{"compound": "Ba2ZnBi2(010) (Ibam)/SrCuAs(10-10) (P63/mmc) interface", "method": "ML-r²SCAN+rVV10 with HSE06 band edges", "ΔEv (film relative to the substrate) [eV]": -0.02}
{"compound": "CuAlO2(10-10) (P63/mmc)/BiVO4(110) (C2/c) interface", "method": "ML-r²SCAN+rVV10 with HSE06 band edges", "ΔEv (film relative to the substrate) [eV]": 1.32}
{"compound": "Zn2SnO4(001) (Imma) [spinel (100)]/CaPtO3(110) (Cmcm) interface", "method": "ML-r²SCAN+rVV10 with HSE06 band edges", "ΔEv (film relative to the substrate) [eV]": -0.87}
{"compound": "PdF4(110) (Fdd2)/Ag3PS4(010) (Pmn21) interface", "method": "ML-r²SCAN+rVV10 with HSE06 band edges", "ΔEv (film relative to the substrate) [eV]": -1.56}
{"compound": "ZnTe(110) (F-43m)/MgCO3(10-14) (R-3c) interface", "method": "ML-r²SCAN+rVV10 with HSE06 band edges", "ΔEv (film relative to the substrate) [eV]": 3.60}
{"compound": "PdS(110) (P42/m)/CdCN2(01-12) (R-3m) interface", "method": "ML-r²SCAN+rVV10 with HSE06 band edges", "ΔEv (film relative to the substrate) [eV]": -0.19}
{"compound": "AgCuS(010) (Cmcm)/AlInN2(100) (Pmc21) [wurtzite (11-20)] interface", "method": "ML-r²SCAN+rVV10 with HSE06 band edges", "ΔEv (film relative to the substrate) [eV]": 1.33}
{"compound": "Lu2O3(110) (Ia-3)/InTaO4(010) (P2/c) interface", "method": "ML-r²SCAN+rVV10 with HSE06 band edges", "ΔEv (film relative to the substrate) [eV]": 0.65}
{"compound": "ScAlN2(010) (Pmc21) [wurtzite (10-10)]/MoTe2(0001) (P63/mmc) interface", "method": "ML-r²SCAN+rVV10 with HSE06 band edges", "ΔEv (film relative to the substrate) [eV]": -0.08}
{"compound": "GeTe(110) (Fm-3m)/6H SiC(10-10) interface, fit 3", "method": "ML-r²SCAN+rVV10 with HSE06 band edges", "ΔEv (film relative to the substrate) [eV]": 1.89}
{"compound": "Rb2TeCl6(111) (Fm-3m)/AlP(110) (F-43m) interface", "method": "ML-r²SCAN+rVV10 with HSE06 band edges", "ΔEv (film relative to the substrate) [eV]": -1.52}
{"compound": "LaOBr(001) (P4/nmm)/NbO2(101) (I41/a) interface", "method": "ML-r²SCAN+rVV10 with HSE06 band edges", "ΔEv (film relative to the substrate) [eV]": -3.04}